Estimated by a model fitted to DFT

With ML-estimated r²SCAN+rVV10, we obtain for a VIr3(100) (Pm-3m)/TiIr3(110) (Pm-3m) junction a work of separation (WoS) of 6.01 J/m^2.
With ML-estimated r²SCAN+rVV10, we obtain for a RbDyO2(10-14) (R-3m)/PrOCl(001) (P4/nmm) junction a work of separation (WoS) of 0.35 J/m^2.